At the ML-r2SCAN level, CuSe (Pa-3) shows a shear modulus of elasticity of 23 GPa.
At the ML-r2SCAN level, crystalline TaZrN2 on amorphous HfO2 (remark: a learned potential made the glass; this method failed a lab check) shows an EWF of 4.3 eV.